# Output of a DFT surrogate for known or invented materials

ML-DFT-r2SCAN predicts that Sr2MgUO6 (P-1, No. 2) has an ε_s of 15. ML-DFT-HSE06 gives C13H20BrTiO2 (P-1, No. 2) an estimated E_g of 3.2 eV. ML-r2SCAN+rVV10 predicts that RbTl2NaBr4 (P2/m, No. 10) has an electron effective mass m* of 0.5 m₀. ML-r2SCAN+rVV10 predicts that C26H36N4O6 (P-1, No. 2) has an electron effective mass m* of 7 m₀. ML-r2SCAN with HSE06 band edges gives BePd on BP(001) (remark: this method failed a lab check) a Schottky barrier to the conduction band of 1.3 eV. ML-DFT-r2SCAN predicts that a (10-11)-oriented surface of Hf2ZrN (R-3m, No. 166) has a specific surface energy of 2.0 J m-2. ML-DFT-r2SCAN gives FrLaGe2O6 (C2/c, No. 15) an effective mass (holes) of 6 m₀. ML-DFT-r2SCAN predicts that LuTa3O6 (P6_3/mcm, No. 193) has a G of 120 GPa. ML-DFT-r2SCAN gives a Ga3Ag gate on a-SiO2 (remark: a learned potential made the glass; this method failed a lab check) an effective workfunction Φ_eff of 4.1 eV. ML-r2SCAN+rVV10 predicts that AuSnGeV3 (P2_1/m, No. 11) has an estimated E_g of 0.0 eV. ML-DFT-r2SCAN predicts that a crystalline OsRu gate on a-ZrO2 (remark: a learned potential made the glass) has a W_sep (unrelaxed) of 1.7 J m-2. ML-DFT-r2SCAN gives La12Ta2SiRhC3 (P6_3/mmc, No. 194) a ρ(300 K) of 234 uOhm cm. ML-DFT-r2SCAN gives B-Fe-Zr glass (29 at.% Fe and 27 at.% Zr, balance B) (remark: a learned potential made the glass) a gravimetric density of 6.4 g/cm³. ML-r2SCAN+rVV10 predicts that Y-As-S glass (27 at.% As and 23 at.% S, balance Y) (remark: a learned potential made the glass) has a Young's modulus of 71 GPa. ML-r2SCAN+rVV10 predicts that Ag(001) on NiSi(210) (remark: this method failed a lab check) has a work of separation (WoS) of 2.2 J m-2. ML-r2SCAN with HSE06 band edges predicts that the Ti3Cu4–AlN(000-1) interface (remark: this method failed a lab check) has a Schottky barrier to the conduction band of 1.7 eV. ML-DFT-r2SCAN predicts that CrGeO4 (I41md) has an enthalpy of formation of -2.0 eV atom⁻¹. an ML model of a dielectric-dependent hybrid + spin-orbit coupling gives the PbTiO3–YScO3 heterointerface on SrTiO3(001) (remark: this method failed a lab check) a VBO (PbTiO3 − YScO3) of 1.2 eV. ML-DFT-HSE06 gives CsCrPb2O4F11 (C2/m, No. 12) an estimated E_g of 3.0 eV. ML-DFT-HSE06 gives Mn_Te in tellurium(IV) oxide (Fdd2, No. 43) (remark: further charges may be stable) a (0/-) thermodynamic transition level above the valence band edge of 1.1 eV. ML-r2SCAN+rVV10 predicts that C32H37BrO5 (P1, No. 1) has an effective mass (holes) of 17 m₀. an ML model of a learned potential predicts that silicon lanthanum titanium oxide glass (La/(Si+La+Ti) = 0.26, Ti/(Si+La+Ti) = 0.08) has a specific mass of 3.4 g/cm³. ML-DFT-r2SCAN gives ScTiCo4Al2 (P4/mmm) a G of 108 GPa. ML-DFT-HSE06 predicts that S_i in ordered Ge0.75Si0.25S2 (P3_221, No. 154) (remark: further charges may be stable) has a (+/0) thermodynamic transition level above the valence band edge of 0.7 eV. ML-DFT-r2SCAN predicts that a (001)-oriented surface of TaZn (P4/nmm, No. 129) has a workfunction of 4.1 eV. an ML model of a dielectric-dependent hybrid + spin-orbit coupling predicts that the β-Al1.25Ga0.75O3–β-Al0.75In0.25GaO3 heterointerface on β-Sc2O3(010) (remark: this method failed a lab check) has a CBO (β-Al0.75In0.25GaO3 − β-Al1.25Ga0.75O3) of -0.7 eV. ML-HSE06 + spin-orbit coupling predicts that the Ge–Si0.3125Ge0.6875 heterointerface on Zn0.8125Mg0.1875Se(110) (remark: this method failed a lab check) has a VBO (Ge − Si0.3125Ge0.6875) of 0.2 eV. ML-r2SCAN+rVV10 predicts that amorphous Y37Si36B17Ir10 oxide (remark: a learned potential made the glass) has a ΔE_f of -3.1 eV atom⁻¹. ML-DFT-r2SCAN predicts that CaPt2B2 (Fddd, No. 70) has a plasma frequency ω_p of 2.8 eV. ML-r2SCAN+rVV10 predicts that a (10-1)-oriented surface of C6N3S2F8 (P-1, No. 2) has an ionization potential (IP) of 6.2 eV. ML-DFT-r2SCAN predicts that Y2Mg3Zn2 (C2/m, No. 12) has a B_0 of 52 GPa. ML-r2SCAN+rVV10 gives Cr(110) on CuAlO2(01−12) (remark: this method failed a lab check) a work of separation (WoS) of 2.1 J m-2.